Output of a DFT surrogate for possibly hypothetical materials.

With ML-r2SCAN+rVV10 with HSE06 band edges, we obtain for the F-43m BP(100)/P-4m2 CdZnTe2(100) [zincblende (110)] heterojunction, fit 4 a valence offset (film less substrate) of 0.13 eV.

Calculations on ReMoRbO7 (Cmc21, orthorhombic) with ML-r2SCAN+U yield a mean electron effective mass of 4.9 m_e.

With ML-HSE, we obtain for Sn2V2TlNdO12 (R3m, rhombohedral) (remark: 4f levels left out) a predicted band gap of 3.46 eV.

Calculations on Li2Ti6O13 (lithium hexatitanate) (C2/m, monoclinic) with ML-HSE yield an electronic permittivity of 4.35.

With ML-r2SCAN with HSE06's shift, we obtain for melt-quenched amorphous silicon aluminum zirconium oxide (Al/(Si+Al+Zr) = 0.1, Zr/(Si+Al+Zr) = 0.03) (remark: a learned potential made the glass; this method failed a lab check) a predicted Tauc gap of 6.26 eV.

Calculations on Be2GeTe4 (I-4) with ML-GW (G₀W₀@r2SCAN) yield a predicted band gap of 0.97 eV.

Calculations on Sr3Sc2Nb2O11 (P1) with ML-r²SCAN yield a static dielectric constant of 43.6.

Calculations on TlMg2SbO6 (Pnn2) with ML-r2SCAN+rVV10 yield a shear modulus of 68 GPa.

Calculations on Ga4VTi4SnN2(10-14) surface (P-3m1, trigonal) with an ML model of the study of adsorption in HSE06 (starting from r2SCAN's structures) yield an adsorption energy of H by HSE06 of -0.68 eV.

Calculations on CrNbO4(112) surface (I41/a, tetragonal) (from the bulk band edges) with ML-r²SCAN yield an ionization energy of 6.53 eV.

Calculations on Bi3AsSe3(001) surface (Cm, monoclinic) with ML-r2SCAN+rVV10 yield an ionization energy of 5.49 eV.

With ML-r²SCAN, we obtain for Lu2AuHg (Fm-3m) a plasma energy in r2SCAN of 5.47 eV.

Calculations on GaN(000-1) covered by YIr with ML-r2SCAN with HSE06 band edges (remark: this method failed a lab check) yield an electron barrier of 1.01 eV.

Calculations on Co2Li19Sr12B9N24 (R3m, rhombohedral) with ML-r²SCAN yield a hole mass of 10.4 m_e.

Calculations on YRh2 on AlGaN2(0001) with ML-r2SCAN with HSE06 band edges (remark: this method failed a lab check) yield an electron barrier of 1.67 eV.

Calculations on Rh3BiTe2(112) surface (Cmcm, orthorhombic) with ML-r²SCAN yield a work function of 4.54 eV.

With ML-r2SCAN+rVV10, we obtain for InGa3Se5 (C2) a bulk modulus of 28.4 GPa.

With ML-r²SCAN, we obtain for Nb5Co (Cm) a phonon-limited resistivity at 300 K of 41.4 μΩ cm.

Calculations on LiIn4P3TeS (Imm2) with ML-r2SCAN+rVV10 yield a mean electron effective mass of 0.132 m_e.

With ML-r2SCAN with HSE06 band edges, we obtain for a Sc monovacancy (V_Sc) in spinel Sc2ZnSe4 (in the growth that favours it most) (remark: further charges may be stable) a formation energy with Fermi level in mid gap of 2.43 eV.

With ML-r2SCAN+rVV10, we obtain for C2/c SrGeO3(10-1)/Fm-3m MgO(100) (remark: this method failed a lab check) a work of separation of 0.55 J/m².

With ML-r²SCAN, we obtain for C12H10N2O(010) surface (Pc, monoclinic) (from the bulk band edges) an ionization energy of 5.29 eV.

Calculations on Ra migration by the vacancy mechanism in Ra3V2O8 (R-3m) (charge: 2, path: the easiest) with ML-r2SCAN on a learned potential's paths yield a migration barrier of 1.26 eV.

With ML-r²SCAN, we obtain for ThAcBaN4 (I4mm, tetragonal) a mean electron effective mass of 1.03 m_e.